A fitted model's guesses for real and hypothetical materials (not simulated directly):

## CuZnF4(110) surface (C2/c), from the bulk band edges
ML-DFT-HSE06 results
ionization potential (IP): 9.3 eV

## C6H15N3O9(010) surface (P21), from the bulk band edges
ML-r2SCAN+rVV10 results
ionization potential (IP): 6.6 eV

## SrS(100) surface (Fm-3m), from the bulk band edges
ML-r2SCAN+rVV10 results
ionization potential (IP): 4.9 eV

## Sr6SnNb4O18(0001) surface (R-3m), from the bulk band edges
ML-DFT-r2SCAN results
ionization potential (IP): 5.4 eV

## Mg4BeTe5 (I-4), (102) surface, from the bulk band edges
ML-r2SCAN+rVV10 results
ionization potential (IP): 6.0 eV

## BaSr2O3 (Cmmm), (010) surface, from the bulk band edges
ML-DFT-HSE06 results
ionization potential (IP): 4.1 eV

## BaLa2MgSe5(102) surface (I4/mcm), from the bulk band edges
ML-DFT-HSE06 results
ionization potential (IP): 5.3 eV

## TbNbO4(130) surface (C2/c), from the bulk band edges
ML-DFT-HSE06 results
remark: 4f levels left out
ionization potential (IP): 8.0 eV